Estimated by a model fitted to DFT

Task: estimate the ML-estimated HSE06 result for one Y atom in place of a host Si atom and Re on the Hf sublattice side by side in hafnon, HfSiO4 (remark: shallow levels aren't counted).
Answer: location of ε(-2/-3) above the valence band edge 6.44 eV

Task: estimate the ML-HSE06 result for the Be_Ga-Br_O pair in β-Ga2O3 [C2/m].
Answer: binding energy (positive if they attract) (Fermi level at mid-gap) 1.35 eV